Surrogate-model predictions

Fe on Al's site next to interstitial Na in wurtzite AlN [P63mc] was studied in ML-predicted hybrid DFT (HSE06) (remark: shallow levels aren't counted), where its (-1/0) charge transition level above the VBM equals 5.53 eV.

The F-C pair (F$_{C}$–C$_{i}$) in 4H-SiC was studied in ML-estimated hybrid DFT (HSE06) (remark: shallow levels aren't counted), where its (0/+1) charge transition level above the VBM equals 2.19 eV.

Au on Si's site next to Pt on Si's site in diamond cubic Si [Fd-3m] was studied in ML-hybrid DFT (HSE06) (remark: shallow levels aren't counted), where its (-2/-1) charge transition level above the VBM equals 1.04 eV.

Within surrogate hybrid DFT (HSE06), I on O's site next to Mn on Zr's site in monoclinic ZrO2 [P21/c] (remark: shallow levels aren't counted) is found to have a (-1/0) charge transition level above the VBM of 2.79 eV.

Within ML-predicted hybrid DFT (HSE06), the C-Na pair (C$_{B}$–Na$_{B}$) in h-BN (remark: shallow levels aren't counted) is found to have a (0/+1) charge transition level above the VBM of 1.02 eV.

A pair made of Al-site Zr and vanadium at an interstitial site in α-Al$_2$O$_3$ [#167] was studied in estimated hybrid DFT (HSE06) (remark: shallow levels aren't counted), where its (-2/-1) charge transition level above the VBM equals 7.74 eV.

The As-P pair (As$_{O}$–P$_{O}$) in Si$_2$N$_2$O [#36] was studied in surrogate hybrid DFT (HSE06) (remark: shallow levels aren't counted), where its (-2/-1) charge transition level above the VBM equals 3.52 eV.

The Ga-H pair (Ga$_{Hf}$–H$_{i}$) in HfZrO$_4$ [#7] (an ordered alloy) was studied in estimated hybrid DFT (HSE06) (remark: shallow levels aren't counted), where its (0/+1) charge transition level above the VBM equals 0.55 eV.

W on Hf's site next to Y on Hf's site in HfO2 [Pca21] was studied in ML-estimated hybrid DFT (HSE06) (remark: shallow levels aren't counted), where its (-2/-1) charge transition level above the VBM equals 4.97 eV.

Within estimated hybrid DFT (HSE06), the C-S pair (C$_{Ga}$–S$_{O}$) in monoclinic Ga$_2$O$_3$ (remark: shallow levels aren't counted) is found to have a (+3/+5) charge transition level above the VBM of 1.14 eV.

The In-Co pair (In$_{Hf}$–Co$_{i}$) in hafnon (HfSiO$_4$) was studied in ML-predicted hybrid DFT (HSE06) (remark: shallow levels aren't counted), where its (-1/0) charge transition level above the VBM equals 5.95 eV.

Within surrogate hybrid DFT (HSE06), the Cl-Mo pair (Cl$_{O}$–Mo$_{Sc}$) in cubic Sc$_2$O$_3$ [#206] (remark: shallow levels aren't counted) is found to have a (+3/+4) charge transition level above the VBM of 1.51 eV.

Within surrogate hybrid DFT (HSE06), the As-Cu pair (As$_{Sn}$–Cu$_{i}$) in rutile SnO$_2$ [#136] (remark: shallow levels aren't counted) is found to have a (+2/+3) charge transition level above the VBM of 1.13 eV.

Within ML-hybrid DFT (HSE06), the Al-P pair (Al$_{W}$–P$_{Se}$) in 2H-WSe$_2$ (remark: shallow levels aren't counted) is found to have a (-2/-1) charge transition level above the VBM of 0.79 eV.

Within ML-estimated hybrid DFT (HSE06), Li on Si's site next to interstitial F in α-quartz SiO2 [P3221] (remark: shallow levels aren't counted) is found to have a (-3/-2) charge transition level above the VBM of 4.84 eV.

Within ML-estimated hybrid DFT (HSE06), the N-Ta pair (N$_{O}$–Ta$_{Al}$) in rhombohedral perovskite LaAlO$_3$ (remark: shallow levels aren't counted) is found to have a (-1/0) charge transition level above the VBM of 5.14 eV.

Li on Ga's site next to interstitial Mn in wurtzite GaN [P63mc] was studied in estimated hybrid DFT (HSE06) (remark: shallow levels aren't counted), where its (0/+1) charge transition level above the VBM equals 1.58 eV.

The Ge-K pair (Ge$_{In}$–K$_{In}$) in InGaZnO$_4$ [#10] (an ordered alloy) was studied in estimated hybrid DFT (HSE06) (remark: shallow levels aren't counted), where its (+1/+2) charge transition level above the VBM equals 0.06 eV.

Within ML-estimated hybrid DFT (HSE06), the Cr-Sr pair (Cr$_{Ge}$–Sr$_{Ge}$) in α-Ge (remark: shallow levels aren't counted) is found to have a (0/+1) charge transition level above the VBM of 0.06 eV.

Within ML-hybrid DFT (HSE06), P on C's site next to interstitial Be in C [Fd-3m] (remark: shallow levels aren't counted) is found to have a (-1/0) charge transition level above the VBM of 5.11 eV.

Within estimated hybrid DFT (HSE06), the Ag-Ti pair (Ag$_{B}$–Ti$_{B}$) in cubic BAs (remark: shallow levels aren't counted) is found to have a (0/+1) charge transition level above the VBM of 0.38 eV.

The Cu-Fe pair (Cu$_{i}$–Fe$_{i}$) in wurtzite BeO [#186] was studied in estimated hybrid DFT (HSE06) (remark: shallow levels aren't counted), where its (+3/+4) charge transition level above the VBM equals 1.88 eV.

The Sn-N pair (Sn$_{In}$–N$_{i}$) in bixbyite In$_2$O$_3$ was studied in ML-estimated hybrid DFT (HSE06) (remark: shallow levels aren't counted), where its (0/+1) charge transition level above the VBM equals 1.76 eV.

Within estimated hybrid DFT (HSE06), the H-Mn pair (H$_{i}$–Mn$_{i}$) in hexagonal La$_2$O$_3$ [#164] (remark: shallow levels aren't counted) is found to have a (+5/+6) charge transition level above the VBM of 0.68 eV.

Within ML-hybrid DFT (HSE06), the Cu-Na pair (Cu$_{In}$–Na$_{i}$) in cubic InP [#216] (remark: shallow levels aren't counted) is found to have a (-1/0) charge transition level above the VBM of 0.14 eV.

The Hf-Zn pair (Hf$_{Si}$–Zn$_{Si}$) in β-Si$_3$N$_4$ [#176] was studied in estimated hybrid DFT (HSE06) (remark: shallow levels aren't counted), where its (-1/0) charge transition level above the VBM equals 0.81 eV.

Within surrogate hybrid DFT (HSE06), the Ag-N pair (Ag$_{Zn}$–N$_{i}$) in cubic ZnS (remark: shallow levels aren't counted) is found to have a (+1/+2) charge transition level above the VBM of 0.01 eV.

Cd on Mg's site next to F on O's site in MgO [Fm-3m] was studied in surrogate hybrid DFT (HSE06) (remark: shallow levels aren't counted), where its (0/+1) charge transition level above the VBM equals 5.62 eV.

Within ML-hybrid DFT (HSE06), the Al-F pair (Al$_{Ga}$–F$_{i}$) in zinc blende GaAs [#216] (remark: shallow levels aren't counted) is found to have a (-1/+1) charge transition level above the VBM of 0.22 eV.

The B-Na pair (B$_{In}$–Na$_{Ga}$) in CuAu-I ordered InGaAs$_2$ [#115] (an ordered alloy) was studied in ML-estimated hybrid DFT (HSE06) (remark: shallow levels aren't counted), where its (-2/-1) charge transition level above the VBM equals 0.34 eV.

Within surrogate hybrid DFT (HSE06), the Ag-C pair (Ag$_{Zn}$–C$_{i}$) in zincite (ZnO) (remark: shallow levels aren't counted) is found to have a (-1/0) charge transition level above the VBM of 2.43 eV.

Within ML-estimated hybrid DFT (HSE06), the F-Fe pair (F$_{S}$–Fe$_{Mo}$) in molybdenite (MoS$_2$) [#194] (remark: shallow levels aren't counted) is found to have a (0/+1) charge transition level above the VBM of 0.55 eV.